Surrogate-model predictions:

Within ML-HSE06 + SOC, In0.125Ga0.875As0.9375Sb0.0625/GaP on GaAs(110) (remark: this method failed a lab check) is found to have a ΔEc (second layer relative to the first layer) of 0.2 eV.

the Zn0.4375Hg0.5625S/In0.5Al0.5As0.3125P0.6875 interface on a (001) In0.75Al0.25As substrate was studied in ML-HSE06 + SOC (remark: this method failed a lab check), where its ΔEc (second layer relative to the first layer) equals 1.0 eV.

Within ML-HSE06 + SOC, the Zn0.8125Mg0.1875O/In0.1875Al0.3125Ga0.5N interface on a (0001) ZnO substrate (remark: this method failed a lab check) is found to have a ΔEc (second layer relative to the first layer) of -0.1 eV.

InAs/Al0.0625Ga0.9375As0.8125P0.1875 on InP(001) was studied in ML-HSE06 + SOC (remark: this method failed a lab check), where its ΔEc (second layer relative to the first layer) equals 0.5 eV.